This document contains no calculations or measurements, only machine-learned estimates of what each named method would give. Some random noise has been added.

The short answer is that the estimated DFT-HSE06 Eb (positive = bound) for neutral pair from neutral constituents for Ni_i-Ge_Ga in monoclinic gallium oxide is about 0.27 eV.
For the binding energy for neutral pair from neutral constituents (positive if bound) for interstitial Nb next to interstitial W in ceria (CeO2) (Fm-3m), the estimated DFT-HSE06 value is 0.4 eV.
What does estimated DFT-HSE06 give for the binding energy (cost of moving the two defects far apart, all species neutral) of WSe₂ monolayer with the gold-on-W substitution sitting right next to the chlorine adatom? 1.06 eV.
The entry for Cu on B's site next to interstitial S in BN (F-43m) records the estimated DFT-HSE06 association energy for neutral defects (energy released on pairing) as 2.5 eV.
The value we adopt for the estimated DFT-HSE06 binding energy (neutral pair from neutral constituents, isolated defects minus complex) of the Y-C pair (YSi–CO) in sinoite (Si2N2O) is 0.83 eV.
Note that the estimated DFT-HSE06 binding energy (neutral pair from neutral constituents, isolated defects minus complex) for the Au<sub>i</sub>-Ni<sub>i</sub> complex in cubic GaAs is about 0.72 eV.
With exchange and correlation described by estimated DFT-HSE06, the pairing energy (neutral pair from neutral constituents, positive = bound) for interstitial tungsten complexed with a substitutional antimony impurity at the phosphorus site in zinc-blende gallium phosphide (F-43m) is about 0.4 eV.
Note on Co on C's site next to interstitial W in C (Fd-3m): pair binding energy (neutral defects, > 0 is attractive) with estimated DFT-HSE06 is 3.8 eV.
For a system consisting of Se on O's site next to vanadium on Ge's site in rutile GeO2 (P42/mnm), the estimated DFT-HSE06 association energy for neutral defects (positive if bound) is -0.23 eV.
